Approximate values from a learned model for possibly hypothetical materials (not first-principles results).

[ML-r²SCAN] FeGe8Pd2Ru in P-4: volume magnetization μ_0M = 0.003 T